Surrogate-model predictions (not simulated directly)

| Crystal | Symmetry | Case | Theory | Remark | Result |
|---|---|---|---|---|---|
| Y₂Hf₄Re₃N₉ | P31m | - | ML-DFT (r2SCAN) | - | ferromagnetic stabilization energy relative to the lowest competing magnetic order 0 meV per magnetic atom |
| Ca₂Ti₃ZnF₁₈ | Cmcm | - | ML-r²SCAN shifted to the HSE06 gap | - | Abbe no. 47.8 |
| Hf8Zr2N11Cl7 | P2/m | - | ML-hybrid DFT (HSE06) | - | predicted direct gap Eg,dir with spin-orbit coupling included 2.77 eV |
| C54-structured TiSi₂ (001)/V (110) interface | - | - | ML-r²SCAN+rVV10 | this method failed a lab check | effective work of adhesion min(W_sep, 2γ_metal) 4.93 J/m2 |
| SrTi₂O₅ | C2 | - | ML-r²SCAN shifted to the HSE06 gap | - | direct absorption onset at α = 10 μm⁻¹ 4.72 eV |
| ordered TlBr₀.₂I₀.₈ | R3̄m | - | ML-r²SCAN+rVV10 shifted to the HSE06 gap | - | index of refraction for c-polarized light (589 nm) 2.58 |
| AlVO₄ | I4₁md | evaluated at temperature T = 300 K | ML-DFT (r2SCAN) | - | constant-volume volumetric heat capacity ρc_v 3.11 MJ/(m³ K) |
| BiCoC | P42/mmc | - | ML-DFT (r2SCAN) | - | elastic modulus c11 242 GPa |
| Hf-terminated SrHfO₃ (010)/Os (0001) interface | - | - | ML-r²SCAN+rVV10 | this method failed a lab check | effective work of adhesion min(W_sep, 2γ_metal) 1.56 J/m2 |
| Sc₄Ni₂PdAl | R3̄m | - | ML-DFT (r2SCAN) | - | ρλ along the worst axis 15.4 ×10⁻¹⁶ Ω m² |
| NbNi₄₇Ge₁₆ | I4/mmm | - | ML-DFT (r2SCAN) | - | max. atomic moment 0.264 μB |
| Ca₇Cd₃GeTe₁₁ | P31m | evaluated at temperature T = 300 K | ML-r²SCAN+rVV10 | - | median vg (heat carriers) 1.55 km/s |